Estimated by a model fitted to DFT

According to ML-predicted r²SCAN+rVV10, Cmcm ScGe(111) on Im-3m Mo(100) has an ideal work of separation of 3.5 J/m². At the ML-predicted r²SCAN+rVV10 level, P63/mmc MoS2(0001)/R-3 MgPSe3(0001) shows an ideal work of separation of 0.3 J/m². At the ML-predicted r²SCAN+rVV10 level, Fm-3m Pd(110) on I4/mmm Na2HgO2(110) (remark: this method failed a lab check: work of separation) shows an ideal work of separation of 1.3 J/m². At the ML-predicted r²SCAN+rVV10 level, P63mc Ru7B3(10-10)/Fm-3m Ag(100) shows an ideal work of separation of 2.8 J/m². According to ML-predicted r²SCAN+rVV10, Fm-3m Th(100) on Fd-3m Si(100) (remark: this method failed a lab check: work of separation) has an ideal work of separation of 2.7 J/m². At the ML-predicted r²SCAN+rVV10 level, P63/mcm Nb5N6(10-12) on Ima2 Ca2Al2O5(010) (remark: this method failed a lab check: work of separation) shows an ideal work of separation of 2.3 J/m². At the ML-predicted r²SCAN+rVV10 level, I41/amd Mo2N(100)/Fm-3m Pd(110) shows an ideal work of separation of 3.7 J/m². According to ML-predicted r²SCAN+rVV10, Fm-3m Ni(100)/Fd-3m Bi2Ir2O7(100) has an ideal work of separation of 2 J/m².